Estimates, from a fitted model

Columns: ML-estimated electronic dielectric constant; ML-estimated T_m [K]; ML-estimated hardness [GPa]
Pb1.83Mg0.45Nb1.55O6.39: 5.7 1427 4.82
Na4GdP12: 7.7 975 3.26
Cr2S2MoBr8: 5.3 653 1.57
Co0.26Cr2Mn0.74O4 (Fd-3m): 4.74 2278 11.8
O0.99S0.01: 2.56 177 0.78
BiYbTeS2: 12.3 1344 1.55
In0.7Ga0.3N: 6.3 1716 9.4
Sr2Mg2Fe12O22: 4.83 1642 7.6